Estimated by a model fitted to DFT

| Formula | System | Functional | Remark | Acceptor ionization energy (0/−) [eV] |
|---|---|---|---|---|
| m-hafnium oxide | Y substitutional on Hf complexed with a Cd substitutional on Hf | estimated HSE06 | shallow levels aren't counted | 0.8 |